Calculated results with some random noise added

Crystal; Space group; System; Method; Result
wurtzite GaN; -; F at the N position neighboring a vacant Ga site (F_N–Va_Ga); approximate DFT-HSE06; binding energy of the complex (positive means attraction) for F_N^{2+} + Va_Ga^{2-} ⇌ (F_N–Va_Ga)^{0} 4.09 eV
3C-SiC; F-43m; C on Si's site next to P on Si's site; approximate DFT-HSE06; binding energy of the complex (positive means attraction) for neutral defects 0.17 eV
c-Si; -; substitutional B neighboring the Ni interstitial (B_Si–Ni_i); approximate DFT-HSE06; binding energy of the complex (positive means attraction) for B_Si^{1-} + Ni_i^{0} + h⁺ ⇌ (B_Si–Ni_i)^{0} 0.52 eV
α-Al2O3; -; C at the Al position neighboring N at the O position (C_Al–N_O); approximate DFT-HSE06; binding energy of the complex (positive means attraction) for C_Al^{1-} + N_O^{1-} ⇌ (C_Al–N_O)^{2-} 1.82 eV